A fitted model's guesses for known or invented materials (not calculations):

TaRuFeAl (space group #216) was studied in ML-r²SCAN, where its Poisson ratio equals 0.248.
YRh<sub>2</sub>Ga<sub>7</sub> (space group #139) was studied in ML-r²SCAN, where its Poisson ratio equals 0.308.
Within ML-r²SCAN, La5YAl11Ag2 (space group Pmmm) is found to have a Poisson ratio of 0.233.
Sc2Tc3Si4 (space group P41212) was studied in ML-r²SCAN, where its Poisson ratio equals 0.272.
La<sub>4</sub>Zn<sub>2</sub>Pt (space group #166) was studied in ML-r²SCAN, where its Poisson ratio equals 0.348.
Within ML-r2SCAN+U, Ti<sub>7</sub>RuSi<sub>8</sub>O<sub>28</sub> (space group #1) is found to have a Poisson ratio of 0.308.
C<sub>12</sub>H<sub>17</sub>NO<sub>4</sub>S (space group #4) was studied in ML-r2SCAN+rVV10, where its Poisson ratio equals 0.292.
HfZrMn4 (space group F-43m) was studied in ML-r²SCAN, where its Poisson ratio equals 0.126.
Within ML-r²SCAN, Ni4Pd4Cu (space group I4/mmm) is found to have a Poisson ratio of 0.337.
Within ML-r²SCAN, Co<sub>3</sub>Se<sub>7</sub> (space group #12) is found to have a Poisson ratio of 0.278.
AgSc<sub>5</sub>Se<sub>8</sub> (space group #216) was studied in ML-r2SCAN+rVV10, where its Poisson ratio equals 0.380.
CaCuIn<sub>2</sub> (space group #63) was studied in ML-r²SCAN, where its Poisson ratio equals 0.246.
Within ML-r2SCAN+rVV10, La2AsP (space group R-3m) is found to have a Poisson ratio of 0.238.
Within ML-r²SCAN, Sc<sub>2</sub>In<sub>4</sub>S<sub>9</sub> (space group #165) is found to have a Poisson ratio of 0.341.
Within ML-r²SCAN, Zn<sub>3</sub>SnO (space group #63) is found to have a Poisson ratio of 0.364.
Y<sub>8</sub>In<sub>8</sub>Rh<sub>5</sub> (space group #21) was studied in ML-r²SCAN, where its Poisson ratio equals 0.320.
Ba<sub>2</sub>P<sub>4</sub>IrPtRh<sub>2</sub> (space group #119) was studied in ML-r²SCAN, where its Poisson ratio equals 0.314.
TlSb<sub>4</sub>F<sub>13</sub> (space group #82) was studied in ML-r²SCAN, where its Poisson ratio equals 0.308.
Within ML-r²SCAN, Sc2MgFe3 (space group P-3m1) is found to have a Poisson ratio of 0.290.
NbMo<sub>2</sub>AlC<sub>2</sub> (space group #194) was studied in ML-r²SCAN, where its Poisson ratio equals 0.260.
Y<sub>3</sub>IrAl<sub>3</sub>SnSc (space group #174) was studied in ML-r²SCAN, where its Poisson ratio equals 0.226.
Sr3CaSb2 (space group Immm) was studied in ML-r2SCAN+rVV10, where its Poisson ratio equals 0.210.
NiFeCr4Se8 (space group C2221) was studied in ML-r²SCAN, where its Poisson ratio equals 0.289.
Within ML-r2SCAN+U, HfCd2Mn3O8 (space group P1) is found to have a Poisson ratio of 0.337.